Formula & Space group & Case & Theory & Remark & Result \\
\hline
Cs1 F7 Y2 & C2/m, monoclinic & - & ML-r²SCAN & - & clamped-ion dielectric permittivity ε(∞) 2.31 \\
amorphous Ta44H30C26 at 1.954 g/cm³ & - & - & ML-r2SCAN+rVV10 & a learned potential made the glass & elastic modulus (E) 177 GPa \\
Ba2 Bi1 Sn6 & P$\bar{3}$m1, trigonal & - & ML-r²SCAN & - & bulk modulus 37.7 GPa \\
PbTi$_{0.5}$Zr$_{0.5}$O$_{3}$/KNb$_{0.5}$Ta$_{0.5}$O$_{3}$ heterojunction grown on La$_{0.5}$Bi$_{0.5}$LuO$_{3}$(001) & - & - & an ML model of a dielectric-dependent hybrid+SOC & this method failed a lab check & VBO (PbZr$_{0.5}$Ti$_{0.5}$O$_{3}$ − KTa$_{0.5}$Nb$_{0.5}$O$_{3}$) 0.62 eV \\
Ca2 O8 Ti3 & C2/m, monoclinic & (100) surface & an ML model of the study of adsorption in HSE06 (starting from r2SCAN's structures) & - & adsorption energy E$_{ads}$ of F at the HSE06 level 1.35 eV \\
Ga1 In1 P2 Se10 & P2$_{1}$/m, monoclinic & - & ML-r2SCAN+U & - & electron band mass 0.89 m_e \\
Ca2 Mo1 Ni1 O6 & Cmc2$_{1}$, orthorhombic & - & ML-r2SCAN+U & - & clamped-ion dielectric permittivity ε(∞) 4.47 \\
a-La$_{44}$Se$_{39}$Ge$_{9}$Si$_{8}$ & - & - & ML-r2SCAN with HSE06's shift & a learned potential made the glass; this method failed a lab check & estimated optical band gap E$_{g}$ from the Tauc plot 2.07 eV \\